Surrogate-model predictions

With estimated r²SCAN+rVV10, we obtain for Pd3Sn(100)/Ni3Se2(11-20) a work of separation (WoS) of 3.17 J m⁻².
With estimated r²SCAN+rVV10, we obtain for Sm(0001)/RbTmS2(10-11) (remark: this method failed a lab check: work of separation) a work of separation (WoS) of 1.18 J m⁻².